Properties predicted by machine learning for real and hypothetical materials (not first-principles results).

Calculations on MnRu2Zn (P4/mmm) with ML-r2SCAN meta-GGA yield an interband imaginary permittivity ε″ at 5 eV of 7.8.
With ML-r2SCAN meta-GGA, we obtain for Ta3NbMn2 (P4/mmm) an interband imaginary permittivity ε″ at 5 eV of 15.
Calculations on Sc₄C₂N₅ (C2/m) with ML-r2SCAN meta-GGA yield an interband imaginary permittivity ε″ at 5 eV of 6.0.
Calculations on Ga₆CuLa₂ (P3̄m1) with ML-r2SCAN meta-GGA yield an interband imaginary permittivity ε″ at 5 eV of 8.0.